Surrogate-model predictions

TiAlN2 (001) [rock salt (100)] grown on YPt3 (110) by ML-estimated r2SCAN+rVV10 → work of separation 3.41 J/m²
RhSi (110) grown on V3S (110) by ML-estimated r2SCAN+rVV10 → work of separation 2.94 J/m²
ThOTe (001) grown on CsAu (110) by ML-estimated r2SCAN+rVV10 → work of separation 0.34 J/m²
I4/mcm CuAl2(101) on P63/mmc NbSe2(0001) by ML-estimated r2SCAN+rVV10 → work of separation 1.19 J/m²
Ca2Sn (100) grown on HoN (100) by ML-estimated r2SCAN+rVV10 → work of separation 0.95 J/m²
BaO2 (110) grown on hexagonal BN (0001) by ML-estimated r2SCAN+rVV10 → work of separation 0.42 J/m²
B13C2 (0001) grown on TaS2 (0001) by ML-estimated r2SCAN+rVV10 → work of separation 2.17 J/m²
K2O (111) grown on Rb2Se3 (110) by ML-estimated r2SCAN+rVV10 → work of separation 0.44 J/m²